A fitted model's guesses (not first-principles results):

| crystal | functional | remark | effective metal work function [eV] |
|---|---|---|---|
| crystalline Nb$_3$VN$_4$/a-ZrO$_2$ interface | ML-r2SCAN | a learned potential made the glass; this method failed a lab check | 3.67 |
| Rh3Pb on amorphous ZrO2 | ML-r2SCAN | a learned potential made the glass; this method failed a lab check | 4.48 |
| NbSi/a-SiO$_2$ interface | ML-r2SCAN | a learned potential made the glass; this method failed a lab check | 4.23 |
| C$_3$Mo/a-Al$_2$O$_3$ interface | ML-r2SCAN | a learned potential made the glass; this method failed a lab check | 4.23 |
| Ru3Hf on amorphous Al2O3 | ML-r2SCAN | a learned potential made the glass; this method failed a lab check | 4.24 |
| Ti3Os on amorphous Al2O3 | ML-r2SCAN | a learned potential made the glass; this method failed a lab check | 3.69 |
| crystalline IrPd/a-HfSiO$_4$ interface, with 4.5 O/nm² at the interface | ML-r2SCAN | a learned potential made the glass; this method failed a lab check | 6.10 |
| crystalline YN/a-ZrO$_2$ interface | ML-r2SCAN | a learned potential made the glass; this method failed a lab check | 3.75 |
| crystalline ReW/a-Al$_2$O$_3$ interface, with 4.5 O/nm² at the interface | ML-r2SCAN | a learned potential made the glass; this method failed a lab check | 4.83 |
| crystalline TaVN$_2$/a-SiO$_2$ interface | ML-r2SCAN | a learned potential made the glass; this method failed a lab check | 3.55 |
| crystalline Os$_3$Nb/a-ZrO$_2$ interface, with 2 O/nm² at the interface | ML-r2SCAN | a learned potential made the glass; this method failed a lab check | 4.41 |
| RuSc/a-HfO$_2$ interface, with 4.5 O/nm² at the interface | ML-r2SCAN | a learned potential made the glass; this method failed a lab check | 3.71 |
| Fe$_3$Ni/a-HfO$_2$ interface | ML-r2SCAN | a learned potential made the glass; this method failed a lab check | 4.19 |
| crystalline Nb$_3$Ru/a-HfSiO$_4$ interface | ML-r2SCAN | a learned potential made the glass; this method failed a lab check | 4.18 |
| Ti$_3$Sb/a-HfSiO$_4$ interface, with 4.5 O/nm² at the interface | ML-r2SCAN | a learned potential made the glass; this method failed a lab check | 4.12 |
| HfOs/a-Al$_2$O$_3$ interface | ML-r2SCAN | a learned potential made the glass; this method failed a lab check | 3.75 |
| crystalline V$_3$MoN$_4$/a-Al$_2$O$_3$ interface, with 2 O/nm² at the interface | ML-r2SCAN | a learned potential made the glass; this method failed a lab check | 4.63 |
| crystalline TiTaN$_2$/a-ZrO$_2$ interface | ML-r2SCAN | a learned potential made the glass; this method failed a lab check | 3.65 |
| TcSi on amorphous HfO2 | ML-r2SCAN | a learned potential made the glass; this method failed a lab check | 4.09 |
| Pt3Os on amorphous ZrO2 | ML-r2SCAN | a learned potential made the glass; this method failed a lab check | 4.91 |
| Pt3Rh on amorphous Al2O3 with 7 O/nm² between them | ML-r2SCAN | a learned potential made the glass; this method failed a lab check | 6.49 |
| Cd$_3$Ca/a-HfO$_2$ interface | ML-r2SCAN | a learned potential made the glass; this method failed a lab check | 3.34 |
| largely disordered LaZr/a-Al$_2$O$_3$ interface, with 2 O/nm² at the interface | ML-r2SCAN | a learned potential made the glass; this method failed a lab check | 3.24 |
| crystalline Lu3NbC4 on amorphous ZrO2 | ML-r2SCAN | a learned potential made the glass; this method failed a lab check | 3.59 |